## Zn2MoO4 (P4122)
ML-r²SCAN+U results
average electron effective mass: 6.1 m₀

## LiYZnAs2 (P3m1)
ML-r2SCAN results
predicted band gap: 0.77 eV

## orthorhombic technetium bismuth oxide (TcBi$_3$O$_8$) (Cmcm, No. 63)
ML-r2SCAN results
average electron effective mass: 1.77 m₀

## hexagonal intermetallic Ti$_{10}$Al$_3$Bi$_3$ (P$\bar{6}$2m, No. 189)
ML-r2SCAN results
formation energy: -0.26 eV/atom

## monoclinic Sc$_4$Bi$_2$AsS (C2, No. 5)
ML-r²SCAN+rVV10 results
predicted band gap: 0.00 eV

## In$_{0.125}$Al$_{0.8125}$Ga$_{0.0625}$Sb/GaAs$_{1-x}$Sb$_x$ (x = 0.9375) heterojunction (substrate: In$_{0.5625}$Al$_{0.4375}$As(001))
ML-HSE06 + spin-orbit coupling results
remark: this method failed a lab check
conduction-band offset (GaAs$_{0.0625}$Sb$_{0.9375}$ minus In$_{0.125}$Al$_{0.8125}$Ga$_{0.0625}$Sb): 0.00 eV

## monoclinic Na$_2$Bi$_2$GeSe$_6$ (Cc, No. 9), (111) face
ML-r²SCAN+rVV10 results
surface formation energy: 0.39 J/m2

## cubic intermetallic PdSrAg (P2$_1$3, No. 198), (210) face
ML-r2SCAN results
WF: 3.00 eV

## arsenic-antimony-tellurium-sulfur glass (54 at.% As, 11 at.% Sb, 9 at.% Te and 26 at.% S)
an ML model of a learned potential results
density (d): 4.31 g/cm³

## cubic intermetallic Yb$_6$Ir$_{23}$ (Fm$\bar{3}$m, No. 225)
ML-r2SCAN results
bulk elastic modulus: 245 GPa

## hexagonal barium strontium nickel oxide (BaSrNi$_2$O$_6$) (P$\bar{6}$m2, No. 187)
ML-HSE06 results
predicted band gap: 3.13 eV

## P63/mmc InGaO3(0001) on Pm-3m Rb3AuO(110)
ML-r²SCAN+rVV10 with HSE06 band edges results
valence-band offset (InGaO$_3$ minus Rb$_3$AuO): -3.36 eV

## amorphous HfSiO$_4$ with a La$_3$Ir overlayer
ML-r2SCAN results
remark: a learned potential made the glass
work of adhesion W$_{ad}$ for rigid separation: 2.45 J/m2

## non-crystalline tantalum-aluminum (53 at.% Ta and 47 at.% Al)
ML-r2SCAN results
remark: a learned potential made the glass
energy of formation: -0.10 eV/atom

## RbNa2Al4Ti6N13 (P3m1)
ML-r²SCAN+rVV10 results
predicted band gap: 0.52 eV

## triclinic CaLaY$_5$Mg$_3$Cd$_{12}$ (P1, No. 1)
ML-r2SCAN results
modulus of rigidity: 25.7 GPa

## MgGeUO6 (P312), (0001) surface
ML-r²SCAN+rVV10 results
ionisation energy: 8.04 eV

## crystalline AuTc on amorphous ZrO2
ML-r2SCAN results
remark: a learned potential made the glass
work of adhesion W$_{ad}$ for rigid separation: 1.46 J/m2

## HfZn$_2$/AlGaN$_2$(10$\bar{1}$0)
ML-r²SCAN with HSE06 band edges results
remark: this method failed a lab check
Schottky barrier height for electrons: 1.36 eV

## orthorhombic cobalt magnesium oxide (Co$_2$MgO$_3$) (Pnma, No. 62), (001) face
ML-r2SCAN results
ionisation energy: 3.81 eV

## hexagonal indium monosulfide (P6$_3$/mmc, No. 194)
ML-r²SCAN+rVV10 results
average electron effective mass: 0.187 m₀

## Ge channel with an amorphous Si$_2$Y$_2$O$_7$ dielectric
ML-r²SCAN with hybrid band edges results
remark: a learned potential made the glass; this method failed a lab check
conduction-band offset ΔE$_c$ (Si$_2$Y$_2$O$_7$ minus Ge): 3.40 eV

## Sn(100)/1L TiS$_3$ contact
ML-r²SCAN+rVV10 results
work of adhesion W$_{adh}$ for rigid separation: 0.43 J/m2

## Mg(0001)/1L Bi$_2$Se$_3$ contact
ML-r²SCAN+rVV10 with HSE06 band edges results
remark: this method failed a lab check
Schottky barrier height for electrons: -0.87 eV

## trigonal radium magnesium iridium selenide (Ra$_3$MgIr$_2$Se$_9$) (P$\bar{3}$m1, No. 164)
ML-r2SCAN results
remark: without LO-TO splitting
maximum zone-center phonon frequency (no LO-TO splitting): 270 1/cm

## orthorhombic La₃LuOS₅ (Pnma)
ML-r2SCAN results
modulus of rigidity: 37.7 GPa

## Ti(Ba) alloy at 550 K
ML-r2SCAN results
GB segregation free energy: -0.62 eV

## monoclinic lanthanum bismuth oxide (La$_3$BiO$_6$) (P2$_1$/m, No. 11), v$_\text{O}$ defect
ML-DD-RSH-CAM results
remark: further charges may be stable
(+/0) donor level above the valence band: 3.55 eV

## Fe4Co4Pt2O13 (I-43m)
ML-r²SCAN+U results
bulk elastic modulus: 167 GPa

## orthorhombic samarium lutetium tantalum telluride (Sm$_7$LuTa$_8$Te$_{32}$) (Fmm2, No. 42)
ML-r²SCAN+rVV10 results
hole eff. mass: 0.91 m₀

## pectolite (NaCa$_2$Si$_3$O$_8$(OH)), v$_\text{H}$ defect
ML-DD-RSH-CAM results
remark: further charges may be stable
(0/-) acceptor level above the valence band: 3.32 eV

## Si-Y-O glass (cation ratio Si:Y = 72:28)
ML-r2SCAN results
remark: a learned potential made the glass
predicted gap with tail states: 4.74 eV